Q: What does ML-r²SCAN give for Hf2Ni/Si (100)?
A: The interface energy is -0.25 J/m².

Q: What does ML-r²SCAN give for CoGa on ZnSe(001)?
A: The interface energy is 0.90 J/m².

Q: What does ML-r²SCAN give for Sc3RuC4/GaN (10-10)?
A: The interface energy is 0.67 J/m².

Q: What does ML-r²SCAN give for Be2Fe/Si (111), with Ge segregated at the interface?
A: The interface energy is 1.46 J/m².

Task: estimate the ML-r²SCAN result for Hf2Ga3/InAlAs2 (110).
Answer: interface energy 0.84 J/m²

Task: estimate the ML-r²SCAN result for Nb3Ga/N-terminated diamond (111).
Answer: interface energy 4.33 J/m²

Q: What does ML-r²SCAN give for Sc5Pb3/AlN (000-1)?
A: The interface energy is 1.38 J/m².

Q: What does ML-r²SCAN give for MoNi3/Ge (111)?
A: The interface energy is 0.44 J/m².